{"compound": "RhAs on GaN(0001)", "method": "ML-r2SCAN with HSE06 band edges", "remark": "this method failed a lab check", "electron barrier [eV]": 0.92}